Surrogate-model predictions for real and hypothetical materials:

ML-HSE06 run on AgCu₃O₂ (silver copper oxide) (R3̄m), H interstitial (remark: further charges may be stable) finished: (0/-) CTL above the VBM = 1.76 eV
ML-r2SCAN+rVV10 run on Ru(0001) coating on Si-terminated CoSi(111) (remark: this method failed a lab check) finished: work of separation (WoS) = 4.33 J m⁻²
ML-r2SCAN+rVV10 run on AlP(111)A (F4̄3m)/RbHoS₂(0001) (R3̄m) (remark: this method failed a lab check) finished: work of interfacial separation = 0.22 J m⁻²
ML-r2SCAN run on SmNdRhIrO6 (P-3m1) finished: Tr(κL)/3 of the isotopically pure material at 300 K (BTE, r2SCAN functional) = 9.0 W m⁻¹ K⁻¹
ML-r2SCAN+rVV10 run on Cd3BeTe4 (I-42m), at 300 K finished: lattice thermal conductivity without isotope scattering = 4.4 W m⁻¹ K⁻¹
ML-r2SCAN run on Ni-Mg-Ca compound NiMg₃Ca₂ (P4/mmm), (100) surface plane finished: workfunction = 2.97 eV
ML-r2SCAN run on Cs2Zn(SO4)2·6H2O (P21/c) finished: shear modulus G = 9.1 GPa
ML-r2SCAN run on TiN on AlAs(001) finished: interfacial energy = 1.70 J m⁻²
ML-r2SCAN+rVV10 run on Mg₈Ni₁₂Sb₃Si (R3̄m) finished: ΔEf = -0.27 eV per atom
ML-r2SCAN with HSE06 band edges run on InGaAs₂(001) covered by Ti₃Ga (remark: this method failed a lab check) finished: Schottky barrier Φn = -0.13 eV
ML-HSE06 + SOC run on Cd₀.₃₁₂₅Zn₀.₆₈₇₅Se/Zn₀.₈₁₂₅Cd₀.₁₈₇₅S₀.₂₅Se₀.₇₅ heterojunction, (001) orientation, at the in-plane lattice constant of Zn₀.₈₁₂₅Cd₀.₁₈₇₅Se₀.₅₆₂₅Te₀.₄₃₇₅ (remark: this method failed a lab check) finished: band offset VBM(Zn₀.₆₈₇₅Cd₀.₃₁₂₅Se) − VBM(Zn₀.₈₁₂₅Cd₀.₁₈₇₅S₀.₂₅Se₀.₇₅) = 0.02 eV
ML-r2SCAN+rVV10 run on GeHgTe₄Tl₂ (I4̄2m) finished: estimated bandgap energy = 0.27 eV
ML-r2SCAN with HSE06's shift run on amorphous tin-silicon-selenium (50 at.% Sn, 15 at.% Si and 35 at.% Se) (remark: a learned potential made the glass; this method failed a lab check) finished: estimated optical band gap Eg from the Tauc plot = 0.42 eV
ML-r2SCAN with HSE06's shift run on amorphous Ge66In17Si17 oxide (remark: a learned potential made the glass; this method failed a lab check) finished: estimated optical band gap Eg from the Tauc plot = 4.14 eV
ML-r2SCAN+rVV10 with HSE06 band edges run on Cmc21 SrBi2Ta2O9(100) on F-43m ZnS(100) finished: band offset VBM(SrBi₂Ta₂O₉) − VBM(ZnS) = -1.50 eV
ML-r2SCAN+rVV10 run on Fm-3m CaF2(110) on P6222 CrSi2(10-10) (remark: this method failed a lab check) finished: work of interfacial separation = 1.09 J m⁻²